Estimated by a model fitted to DFT

compound; symmetry; system; method; result
HfZrO4; No. 7; W-B pair (W_Hf–B_Zr), an ordered alloy; surrogate DFT-HSE06; binding energy (positive if they attract) (B_Zr(-2) + W_Hf(-3) → B_Zr–W_Hf(-5)) -0.03 eV
GaN; -; Cd-Ba pair (Cd_Ga–Ba_Ga); ML-predicted DFT-HSE06; binding energy (positive if they attract) (Ba_Ga(+1) + Cd_Ga(-1) → Ba_Ga–Cd_Ga(0)) 0.69 eV
alpha-Al2O3; -; vanadium interstitial neighboring Al-site Sn; ML-DFT-HSE06; binding energy (positive if they attract) (Fermi level at mid-gap) -0.25 eV
4H-SiC; -; Fe-P pair (Fe_i–P_C); surrogate DFT-HSE06; binding energy (positive if they attract) (between neutral defects) 0.13 eV
Si; -; Fe-P pair (Fe_i–P_Si); ML-predicted DFT-HSE06; binding energy (positive if they attract) (P_Si(+1) + Fe_i(0) → P_Si–Fe_i(+1)) -0.01 eV
monoclinic HfO2; P21/c; As on Hf's site next to Ta on Hf's site; surrogate DFT-HSE06; binding energy (positive if they attract) (Fermi level at the conduction band's bottom) -0.11 eV
ZnTe; -; O-C pair (O_i–C_Zn); surrogate DFT-HSE06; binding energy (positive if they attract) (Fermi level at the valence band's top) 0.52 eV
monoclinic ZrO2; -; vacancy-As pair (V_Zr–As_Zr); estimated DFT-HSE06; binding energy (positive if they attract) (As_Zr(-1) + v_Zr(-4) → As_Zr–v_Zr(-5)) -0.03 eV
C; Fd-3m; Sn on C's site next to interstitial Ni; ML-estimated DFT-HSE06; binding energy (positive if they attract) (Fermi level at mid-gap) 0.55 eV
zinc-blende SiGe; -; P-Mg pair (P_Si–Mg_Ge), an ordered alloy; ML-estimated DFT-HSE06; binding energy (positive if they attract) (Mg_Ge(0) + P_Si(+1) → Mg_Ge–P_Si(+1)) 0.88 eV
beta-Ga2O3; C2/m; Cl on O's site next to interstitial N; surrogate DFT-HSE06; binding energy (positive if they attract) (between neutral defects) 1.87 eV
Ge; -; O-Lu pair (O_i–Lu_Ge); ML-estimated DFT-HSE06; binding energy (positive if they attract) (Fermi level at the conduction band's bottom) 0.5 eV
Si2N2O; Cmc21; Na on Si's site next to interstitial K; estimated DFT-HSE06; binding energy (positive if they attract) (Fermi level at the conduction band's bottom) 0.42 eV
GaAs; -; Zn-Mn pair (Zn_Ga–Mn_Ga); surrogate DFT-HSE06; binding energy (positive if they attract) (Mn_Ga(-1) + Zn_Ga(-1) → Mn_Ga–Zn_Ga(-2)) -0.26 eV
bixbyite In2O3; No. 206; Sr-C pair (Sr_In–C_In); ML-predicted DFT-HSE06; binding energy (positive if they attract) (C_In(+1) + Sr_In(-1) → C_In–Sr_In(0)) 1.12 eV
α-SnO; -; Fe-Ga pair (Fe_i–Ga_Sn); ML-predicted DFT-HSE06; binding energy (positive if they attract) (Ga_Sn(-1) + Fe_i(+2) → Ga_Sn–Fe_i(+1)) 0.96 eV